Neural-network predictions (not simulated directly)

[ML-r2SCAN with HSE06 band edges] CaB2C2 [I4/mcm, #140], H(i) (remark: further charges may be stable): (+/0) thermodynamic transition level above the valence band edge = 0.94 eV
[ML-r2SCAN with HSE06 band edges] K4BeP14 [P1, #1], V(P) (remark: further charges may be stable): (+/0) thermodynamic transition level above the valence band edge = 1.10 eV
[ML-HSE06] LaMgBeSO6 [P2_1/c, #14]: high-frequency relative permittivity = 3.13
[ML-r2SCAN+rVV10 with HSE06 band edges] KAu2S2 [I4_1/amd, #141], K(Au) (remark: further charges may be stable): acceptor ionization energy (0/−) = 2.05 eV